Task: estimate the ML-r2SCAN result for KCaAlAs2 in P2/m (temperature: 300).
Answer: isotopically pure average lattice thermal conductivity at room temperature (r2SCAN, BTE) 3.21 W m⁻¹ K⁻¹

Task: estimate the ML-r2SCAN+rVV10 result for Ag₅Ga₃Zn₁₀Al₂Te₂₀ in P1̄, triclinic (temp. 300 K).
Answer: isotopically pure κph 1.95 W m⁻¹ K⁻¹

Task: estimate the ML-r2SCAN+rVV10 result for AlGaIn₂SiTe₄ in P1, triclinic (temperature: 300).
Answer: isotopically pure average lattice thermal conductivity at room temperature (r2SCAN, BTE) 4.6 W m⁻¹ K⁻¹

Q: What does ML-r2SCAN give for BeGa2SnP4 in I-42m?
A: The isotopically pure average lattice thermal conductivity at room temperature (r2SCAN, BTE) is 49 W m⁻¹ K⁻¹.

Q: What does ML-r2SCAN give for In₄ZnMg₅RbTe₂As₇ in C2, monoclinic (temperature: 300)?
A: The isotopically pure average lattice thermal conductivity at room temperature (r2SCAN, BTE) is 2.00 W m⁻¹ K⁻¹.

Task: estimate the ML-r2SCAN result for monazite-type SrSeO₄.
Answer: isotopically pure average lattice thermal conductivity at room temperature (r2SCAN, BTE) 1.45 W m⁻¹ K⁻¹

Q: What does ML-r2SCAN+U give for Cu4Co3AlO8 in P2/m (at 300 K)?
A: The isotopically pure κph is 62 W m⁻¹ K⁻¹.

Q: What does ML-r2SCAN+rVV10 give for Be₂K₂O₃ in P2₁/c, monoclinic (temperature: 300)?
A: The isotopically pure average lattice thermal conductivity at room temperature (r2SCAN, BTE) is 2.02 W m⁻¹ K⁻¹.

Task: estimate the ML-r2SCAN result for Ba4Sr5TiNi3O14 in I4mm (at 300 K).
Answer: isotopically pure κph 3.4 W m⁻¹ K⁻¹

Q: What does ML-r2SCAN give for IrGaSe₃ in P3̄m1, trigonal (temperature: 300)?
A: The isotopically pure average lattice thermal conductivity at room temperature (r2SCAN, BTE) is 18.3 W m⁻¹ K⁻¹.

Task: estimate the ML-r2SCAN+rVV10 result for KRbTe in P4/nmm, tetragonal.
Answer: isotopically pure average lattice thermal conductivity at room temperature (r2SCAN, BTE) 1.06 W m⁻¹ K⁻¹

Task: estimate the ML-r2SCAN+rVV10 result for ZnLaRbSe₃ in P2, monoclinic.
Answer: isotopically pure average lattice thermal conductivity at room temperature (r2SCAN, BTE) 1.01 W m⁻¹ K⁻¹

Task: estimate the ML-r2SCAN+rVV10 result for Th₂Lu₂CI₄Br₅ in C2, monoclinic (temp. 300 K).
Answer: isotopically pure κph 0.91 W m⁻¹ K⁻¹

Q: What does ML-r2SCAN+U give for OsFeBa₂O₆ in P4/mmm, tetragonal (temp. 300 K)?
A: The isotopically pure κph is 6.3 W m⁻¹ K⁻¹.

Q: What does ML-r2SCAN give for Nd₃O₄F in Cmcm, orthorhombic (temp. 300 K)?
A: The isotopically pure κph is 5.6 W m⁻¹ K⁻¹.

Q: What does ML-r2SCAN give for MgGe₃P₁₆ in P1, triclinic?
A: The isotopically pure average lattice thermal conductivity at room temperature (r2SCAN, BTE) is 5.9 W m⁻¹ K⁻¹.

Task: estimate the ML-r2SCAN+rVV10 result for Ba2ScAl2InTe4Se4 in P-1 (at 300 K).
Answer: isotopically pure κph 0.73 W m⁻¹ K⁻¹

Task: estimate the ML-r2SCAN result for MoNbAlO₆ in Cmmm, orthorhombic.
Answer: isotopically pure average lattice thermal conductivity at room temperature (r2SCAN, BTE) 12.2 W m⁻¹ K⁻¹

Q: What does ML-r2SCAN give for Bi₄In₂Se₆S₃ in C2, monoclinic (temp. 300 K)?
A: The isotopically pure κph is 0.77 W m⁻¹ K⁻¹.

Task: estimate the ML-r2SCAN result for AgBS₂ in R3c, rhombohedral (temp. 300 K).
Answer: isotopically pure κph 0.50 W m⁻¹ K⁻¹

Task: estimate the ML-r2SCAN+rVV10 result for C₁₄H₁₅NO₂S₂ in P2₁, monoclinic (temp. 300 K).
Answer: isotopically pure κph 1.31 W m⁻¹ K⁻¹

Task: estimate the ML-r2SCAN result for Rb₁₀Ge₃Sb₂Te₂₀ in P2₁/c, monoclinic.
Answer: isotopically pure average lattice thermal conductivity at room temperature (r2SCAN, BTE) 0.240 W m⁻¹ K⁻¹

Q: What does ML-r2SCAN+rVV10 give for AuKGeS₃ in P2₁/c, monoclinic (temp. 300 K)?
A: The isotopically pure κph is 0.71 W m⁻¹ K⁻¹.

Task: estimate the ML-r2SCAN result for PbCa₂SrSe₄ in P2/m, monoclinic.
Answer: isotopically pure average lattice thermal conductivity at room temperature (r2SCAN, BTE) 2.66 W m⁻¹ K⁻¹

Task: estimate the ML-r2SCAN result for LiAuCl4 in I4/mcm (at 300 K).
Answer: isotopically pure κph 1.03 W m⁻¹ K⁻¹

Task: estimate the ML-r2SCAN+rVV10 result for Zn₂CaAs₂ in P1̄, triclinic (temp. 300 K).
Answer: isotopically pure κph 3.04 W m⁻¹ K⁻¹

Task: estimate the ML-r2SCAN+rVV10 result for Mn2Ga2Te3S in C2.
Answer: isotopically pure average lattice thermal conductivity at room temperature (r2SCAN, BTE) 4.5 W m⁻¹ K⁻¹

Q: What does ML-r2SCAN give for CsBiNb2O7 in Pmc21 (temperature: 300)?
A: The isotopically pure average lattice thermal conductivity at room temperature (r2SCAN, BTE) is 1.74 W m⁻¹ K⁻¹.

Task: estimate the ML-r2SCAN+rVV10 result for Mg30TiSe21S11 in P-43m (at 300 K).
Answer: isotopically pure κph 9.7 W m⁻¹ K⁻¹

Task: estimate the ML-r2SCAN result for Zr₂CuO₅ in C2, monoclinic.
Answer: isotopically pure average lattice thermal conductivity at room temperature (r2SCAN, BTE) 3.9 W m⁻¹ K⁻¹

Q: What does ML-r2SCAN give for Sc₆TeO₁₂ in R3̄, rhombohedral?
A: The isotopically pure average lattice thermal conductivity at room temperature (r2SCAN, BTE) is 7.4 W m⁻¹ K⁻¹.

Task: estimate the ML-r2SCAN result for MgSb2S4O2 in P1 (at 300 K).
Answer: isotopically pure κph 3.4 W m⁻¹ K⁻¹